V7TaNa8O24 (space group R3), V–Ta exchange defect, charge: 0
functional: ML-r2SCAN
energy cost of swapping two nearby atoms: 0.64 eV

(Bi2O3)0.22(ZrO2)0.329(HfO2)0.232(TiO2)0.22 glass
functional: ML-r2SCAN+rVV10
remark: a learned potential made the glass
mass per unit volume: 7.26 g/cm³

SnK2Sc2 (space group P4/mbm), (110) face
functional: ML-r2SCAN
surface formation energy: 0.32 J/m^2

Ni44Ti22P34 glass (at.%)
functional: ML-r2SCAN
remark: a learned potential made the glass; the modulus is about 15% above a fully relaxed glass's
elastic modulus: 146 GPa

ML tin monoxide in contact with osmium(10-10)
functional: ML-r2SCAN+rVV10
unrelaxed work of adhesion: 2.38 J/m^2

monolayer antimonene on TiSe2
functional: ML-r2SCAN+rVV10
unrelaxed work of adhesion: 0.26 J/m^2

V on ZnTe(110)
functional: ML-r2SCAN
interfacial energy γ: 0.90 J/m^2

amorphous Mo48B42Ti10 oxide
functional: ML-r2SCAN+rVV10
remark: a learned potential made the glass
mass per unit volume: 3.68 g/cm³

amorphous Ni85Al15 oxide
functional: ML-r2SCAN
remark: a learned potential made the glass
static dielectric constant: 11.7

hexagonal tantalum disilicide (10-11) on top of hexagonal iron(0001)
functional: ML-r2SCAN+rVV10
remark: this method failed a lab check
work of separation: 4.11 J/m^2

In6Ba (space group P4/nbm), (100) face
functional: ML-r2SCAN
surface formation energy: 0.54 J/m^2

B0.46Si0.41Nb0.13O0.96N0.59 glass
functional: ML-r2SCAN+rVV10
remark: a learned potential made the glass
elastic modulus: 90 GPa

(Y,Po)Ox-inserted amorphous SiO2/HfO2 (inserted cations: 75% Y, 25% Po)
functional: ML-r2SCAN
remark: a learned potential made the glass; this method failed a lab check; the HfO2 is largely crystalline
change in threshold voltage: -0.684 V

BeGeO3 (space group P-1), native Be interstitial, growth conditions giving the lowest defect formation energy
functional: ML-r2SCAN with HSE06 band edges
remark: further charges may be stable
formation energy for EF in the middle of the band gap: 1.48 eV

Zn2Cd3TeS4 (space group Imm2)
functional: ML-r2SCAN and r2SCAN+rVV10
electronic contribution to the dielectric constant: 6.15

Nb7La3O14 (space group Amm2)
functional: ML-r2SCAN
E_f: -2.97 eV per atom

W2AuBiO8 (space group C2/m)
functional: ML-r2SCAN+rVV10
mh: 2.82 m0

rhombohedral PdCoO2(01-12)/tetragonal BaHfN2(001) stack
functional: ML-r2SCAN+rVV10 with HSE06 band edges
remark: this method failed a lab check
electron injection barrier: 1.83 eV

orthorhombic Sr2PdO3(001) on top of C-type holmium oxide (100)
functional: ML-r2SCAN+rVV10
remark: this method failed a lab check
work of separation: 1.38 J/m^2

amorphous P57Si43 oxynitride with 79% N
functional: ML-r2SCAN+rVV10
remark: a learned potential made the glass
mass per unit volume: 3.02 g/cm³

Si20As25Te46Se9 glass (at.%)
functional: ML-r2SCAN with HSE06's shift
remark: a learned potential made the glass; this method failed a lab check
estimated optical band gap (Tauc): 1.02 eV

KVP2S7 (space group C2)
functional: ML-HSE06
electronic contribution to the dielectric constant: 4.61

Ni3Fe4MgO10 (space group P-3), (0001) face
functional: ML-r2SCAN+U+rVV10
valence band maximum below the vacuum level: 5.06 eV

FrHS2O7 (space group P-1)
functional: ML-HSE06
estimated band-gap energy: 7.34 eV